Within ML-r2SCAN+rVV10 with HSE06 band edges, a film of Cu3Au(111) on zircon-type zirconium silicate (100) is found to have an n-SBH of 2.11 eV.
Within ML-r2SCAN+rVV10 with HSE06 band edges, a Pt2B(0001)/yttrium orthovanadate (100) Schottky contact (remark: this method failed a lab check) is found to have an n-SBH of 0.59 eV.
Within ML-DFT (PBEsol), Co2 Ga4 Tb1 in P-3m1 is found to have a bulk modulus B of 119 GPa.
Within ML-r2SCAN+rVV10, amorphous Nb71Bi23Al6 oxide (remark: a learned potential made the glass) is found to have an elastic modulus of 64 GPa.
Within ML-r2SCAN meta-GGA, O9 Sr4 Ta2 in P63/m is found to have an optical dielectric constant of 3.42.
Within ML-r2SCAN+U, In1 Mn2 O9 Ta1 V1 in P-4 is found to have a bulk modulus B of 177 GPa.
A neutral S vacancy in Ag1 Li1 S3 Se1 in P21/m (S-rich) was studied in ML-r2SCAN meta-GGA, where its formation enthalpy equals 0.34 eV.
Within ML-r2SCAN meta-GGA, N4 Si1 Ti2 in P-4m2 is found to have a shear modulus of elasticity of 119 GPa.
Within an ML model of a dielectric-dependent hybrid with spin–orbit coupling, K0.5Na0.5NbO3/LaGaO3 on LaGaO3(001) (remark: this method failed a lab check) is found to have a VBM of the first layer relative to the second layer of 0.10 eV.
Within ML-r2SCAN meta-GGA, strontium zirconate (0001) in R-3 is found to have an ionization energy of 3.59 eV.
magnesium orthotitanate (110) in Fd-3m (from the bulk band edges) was studied in ML-HSE06 hybrid DFT, where its ionization energy equals 8.13 eV.
Within ML-r2SCAN+rVV10 with HSE06 band edges, Al(001) on LiYF4(101) (scheelite structure) is found to have an n-SBH of 3.41 eV.